Estimates for ideal, clean interfaces

Calculations on M-LiTa3O8(010) deposited on cubic YN(100) with estimated r2SCAN+rVV10 yield a work per unit area to separate the interface into two free surfaces of 1.84 J m⁻².
With estimated r2SCAN+rVV10, we obtain for hexagonal BaAg5(0001) deposited on NiAs-type RhTe(10-10) a work per unit area to separate the interface into two free surfaces of 1.16 J m⁻².